Compound; Symmetry; Method; Remark; Result
K4Na6Sn15Ge5As20; P-3m1, No. 164; ML-r²SCAN+rVV10; -; elastic constant C44 16.9 GPa
Zn2MgSiTe4; I-42m, No. 121; ML-r²SCAN+rVV10; -; first-moment Debye temperature 283 K
Y16VRh15; P21/m; ML-r²SCAN; -; solar absorptance α_s (opaque) 42.3 %
In(101)/PdSi(011) stack; -; ML-r²SCAN+rVV10; this method failed a lab check; W_adh (upper limit 2 × metal surface energy) 1.01 J/m2